crystal & symmetry & method & maximum polar-mode LO frequency ω$_{LO}$ [1/cm] \\
\hline
Na2BaMgV2O8 & P-3 & ML-r2SCAN+U and HSE06 & 958 \\
orthorhombic Lu$_2$Sr$_3$BCBr$_8$N & Pnma, orthorhombic & ML-r2SCAN & 1342 \\
KLiCeSe3 & P21/m & ML-r2SCAN+rVV10 and r2SCAN & 365 \\
trigonal InMn$_2$AgTe$_4$ & P3, trigonal & ML-r2SCAN+rVV10 and HSE06 & 210 \\
BaBi2O4 & R-3m & ML-r2SCAN+rVV10 and r2SCAN & 680 \\
orthorhombic MgBeF$_4$ & Cmmm, orthorhombic & ML-r2SCAN+U and HSE06 & 964 \\
Ba2Nb2O7 & Cmcm & ML-r2SCAN & 864 \\
monoclinic BiO$_2$ (bismuth dioxide) & P2$_1$, monoclinic & ML-r2SCAN and r2SCAN+rVV10 & 661 \\
monoclinic ZrSrBaS$_4$ & P2$_1$/m, monoclinic & ML-r2SCAN+rVV10 and r2SCAN & 435 \\
orthorhombic Ga$_3$Ca$_2$BaTe$_3$S$_4$ & P2$_1$2$_1$2$_1$, orthorhombic & ML-r2SCAN and r2SCAN+rVV10 & 369 \\
orthorhombic BaAl$_2$S$_4$ (barium thioaluminate) & Cccm, orthorhombic & ML-r2SCAN and r2SCAN+rVV10 & 518 \\
Ca2AlP2O8F & Pbcm & ML-r2SCAN & 1217 \\
MgF2 & P42/mnm & ML-r2SCAN & 643 \\
Sn2PdO6 & C2/m & ML-r2SCAN+U+rVV10 and HSE06 & 697 \\
Bi2Mo3O12 & Pbcn & ML-r2SCAN & 985 \\
monoclinic Li$_4$O$_3$H$_3$Cl & P2$_1$/m, monoclinic & ML-r2SCAN & 3768 \\
cubic TaRb$_3$Te$_4$ & I-43m, cubic & ML-r2SCAN+rVV10 and r2SCAN & 207 \\
trigonal Al$_{12}$EuH$_{12}$ & P31c, trigonal & ML-r2SCAN & 1765 \\
monoclinic KAsS$_2$ & C2/c, monoclinic & ML-r2SCAN and r2SCAN+rVV10 & 402 \\
SrBi3Fe3PtO12 & P4/mmm & ML-r2SCAN+U and HSE06 & 716 \\
Ag2MgGeSe4 & I-4 & ML-r2SCAN & 310 \\
tetragonal Ba$_3$GeO$_4$ & I4/mmm, tetragonal & ML-r2SCAN & 604 \\
monoclinic BiGa$_7$Mg$_3$Te$_9$S$_6$ & P2$_1$/m, monoclinic & ML-r2SCAN and r2SCAN+rVV10 & 395 \\
Ge2Te2S & Fdd2 & ML-r2SCAN+rVV10 and r2SCAN & 362 \\